ML estimates for possibly hypothetical materials (not first-principles results)

With ML-r2SCAN+rVV10, we obtain for MnNb2Se6 (No. 12) a plasma frequency ω_p of 1.85 eV. Calculations on dilute-limit Sn incorporation in bcc Mo with ML-DFT (r2SCAN) yield an enthalpy of solution from the pure element of 0.58 eV. Calculations on the (010) surface of SrAsO3 (P1) with ML-DFT (r2SCAN) yield a surface energy σ of 0.45 J/m². Calculations on the SrSnO3/Ca0.5Pb0.5SnO3 interface on YInO3(001) with an ML model of a dielectric-dependent hybrid + spin-orbit coupling (remark: this method failed a lab check) yield a CBO (Ca0.5Pb0.5SnO3 relative to SrSnO3) of 0.36 eV. With ML-r2SCAN+U, we obtain for the (10-10) surface of SmFeO3 (R-3c) a surface energy σ of 1.43 J/m². Calculations on the (010) surface plane of Sc3SbTe2 (No. 71) with an ML model of the study of adsorption in HSE06 (starting from r2SCAN's structures) yield a HSE06 ΔE_ads(H) of 0.19 eV. Calculations on cubic Mo3Ga(100)/SiO2(100) (I-42d) with ML-r2SCAN+rVV10 (remark: this method failed a lab check) yield a work of interfacial separation of 2.63 J/m². Calculations on La2Cr6B7As2Ir5 (No. 156) with ML-r2SCAN, quasi-harmonic to first order yield an average linear CTE at 300 K (r2SCAN) of 7.4 ppm/K. Calculations on Na12AgAu3O12 (P21212) with ML-r2SCAN+rVV10 yield a shear modulus of 27.3 GPa. With ML-r2SCAN+U, we obtain for SrTi(AsO4)2 (C2/m) an electron effective mass of 2.06 mₑ. With an ML model of a dielectric-dependent hybrid + spin-orbit coupling, we obtain for the β-AlIn0.25Ga0.75O3/β-Ga2O3 interface on β-In0.25Ga1.75O3(010) (remark: this method failed a lab check) a CBO (β-Ga2O3 relative to β-AlIn0.25Ga0.75O3) of -0.63 eV. With ML-DFT (r2SCAN), we obtain for Zr2VIr3 (No. 71) a ΔH_f of -0.86 eV/atom. With ML-DFT (r2SCAN), we obtain for the YRh5–GaN(000-1) interface an interface energy per unit area of 0.32 J/m². Calculations on K2IrNpO6 (No. 51) with ML-hybrid DFT (HSE06) yield a predicted band-gap energy of 1.14 eV. Calculations on the (01-12) surface plane of Sr3YbScS6 (No. 167) (from the bulk band edges) with ML-r2SCAN+rVV10 yield an ionization potential (IP) of 4.01 eV. Calculations on Ba2SrLaGd2Cu6 (No. 156) with ML-r2SCAN+rVV10 yield a ΔH_f of -0.06 eV/atom.